Machine-learning estimates for possibly hypothetical materials

Q: What does ML-HSE06 hybrid DFT give for SrMgNdNbO6 (No. 9) (remark: 4f levels left out)?
A: The estimated E_gap is 5.2 eV.

Task: estimate the ML-HSE06 hybrid DFT result for Ra2La2O5 (Cmce).
Answer: estimated E_gap 4.5 eV

Task: estimate the ML-HSE06 hybrid DFT result for PbN2Se2 (No. 19).
Answer: estimated E_gap 1.9 eV

Task: estimate the ML-PBE0 result for Na2Si2GeTeH6N6 (P21/c).
Answer: estimated E_gap 4.4 eV

Task: estimate the ML-QSGW result for Li2CdGeTeS3 (Cm).
Answer: estimated E_gap 3.3 eV

Task: estimate the ML-HSE06 hybrid DFT result for Gd2Mg2O5 (No. 58).
Answer: estimated E_gap 5.1 eV

Task: estimate the ML-HSE06 hybrid DFT result for C9H7FO (No. 2).
Answer: estimated E_gap 3.8 eV

Task: estimate the ML-HSE06 hybrid DFT result for Ba3PtTiSe4S2 (No. 9).
Answer: estimated E_gap 2.3 eV

Task: estimate the ML-DD-r2SCANH with spin-orbit coupling result for LaBi3Ge3Se9S3 (No. 161).
Answer: estimated E_gap 1.9 eV

Q: What does ML-GW (G0W0 from r2SCAN) give for TlInGaBr3 (No. 11)?
A: The estimated E_gap is 2.7 eV.

Q: What does ML-HSE06 hybrid DFT give for Mg2HgCdS4 (No. 111)?
A: The estimated E_gap is 2.5 eV.

Q: What does ML-HSE06 hybrid DFT give for La2HgC2 (No. 139)?
A: The estimated E_gap is 0.0 eV.